A fitted model's guesses for known or invented materials (not simulated directly)

[ML-HSE06 + spin-orbit coupling] In0.5625Al0.4375As0.4375P0.5625/In0.5Ga0.5As0.75Sb0.25 heterojunction on a (001) InAs substrate (remark: this method failed a lab check): conduction-band edge of In0.5Ga0.5As0.75Sb0.25 above that of In0.5625Al0.4375As0.4375P0.5625 = -0.6 eV
[ML-HSE06 + spin-orbit coupling] MgS/Ge0.78125Si0.21875 heterojunction on a (001) Si0.03125Ge0.96875 substrate (remark: this method failed a lab check): conduction-band edge of Si0.21875Ge0.78125 above that of MgS = -0.4 eV
[ML-HSE06 + spin-orbit coupling] In0.75Al0.25As/ZnTe on In0.75Al0.25As(001) (remark: this method failed a lab check): conduction-band edge of ZnTe above that of In0.75Al0.25As = 1.2 eV
[ML-HSE06 + spin-orbit coupling] In0.4375Ga0.5625P/Al0.0625Ga0.9375P on GaAs0.125P0.875(001) (remark: this method failed a lab check): conduction-band edge of Al0.0625Ga0.9375P above that of In0.4375Ga0.5625P = 0.0 eV
[ML-HSE06 + spin-orbit coupling] In0.9375Al0.0625As0.1875P0.8125/Al0.8125Ga0.1875As0.125Sb0.875 heterojunction on a (001) InP substrate (remark: this method failed a lab check): conduction-band edge of Al0.8125Ga0.1875As0.125Sb0.875 above that of In0.9375Al0.0625As0.1875P0.8125 = 0.6 eV
[ML-HSE06 + spin-orbit coupling] GaSb0.3125As0.6875/Ga0.375In0.625As heterojunction on a (001) InP substrate (remark: this method failed a lab check): conduction-band edge of In0.625Ga0.375As above that of GaAs0.6875Sb0.3125 = -0.4 eV
[ML-HSE06 + spin-orbit coupling] In0.375Al0.625P/GaAs0.5625P0.4375 on AlAs(001) (remark: this method failed a lab check): conduction-band edge of GaAs0.5625P0.4375 above that of In0.375Al0.625P = 0.2 eV
[ML-HSE06 + spin-orbit coupling] InP/Al0.5625Ga0.4375As0.125Sb0.875 on AlSb(001) (remark: this method failed a lab check): conduction-band edge of Al0.5625Ga0.4375As0.125Sb0.875 above that of InP = 0.8 eV
[ML-HSE06 + spin-orbit coupling] Ga0.25Al0.75N/In0.0625Al0.0625Ga0.875N heterojunction on a (0001) GaN substrate (remark: this method failed a lab check): conduction-band edge of In0.0625Al0.0625Ga0.875N above that of Al0.75Ga0.25N = -1.0 eV
[ML-HSE06 + spin-orbit coupling] Al0.1875In0.8125As/Zn0.5Hg0.5Se heterojunction on a (001) InP substrate (remark: this method failed a lab check): conduction-band edge of Hg0.5Zn0.5Se above that of In0.8125Al0.1875As = -0.4 eV
[ML-HSE06 + spin-orbit coupling] Al0.75In0.25Sb/InSb0.25As0.75 heterojunction on a (001) Al0.8125Ga0.1875Sb substrate (remark: this method failed a lab check): conduction-band edge of InAs0.75Sb0.25 above that of In0.25Al0.75Sb = -1.4 eV
[ML-HSE06 + spin-orbit coupling] Si0.03125Ge0.96875/Si0.34375Ge0.65625 on GaAs(001) (remark: this method failed a lab check): conduction-band edge of Si0.34375Ge0.65625 above that of Si0.03125Ge0.96875 = -0.1 eV